- Nb6SiN2 [#162], neutral vacant nitrogen site (Va_N), in the nitrogen-rich limit: ML-r²SCAN energy of formation 3.32 eV
- ZrTi2PdN [P4/mmm], neutral N vacancy, N-rich: ML-r²SCAN energy of formation 4.51 eV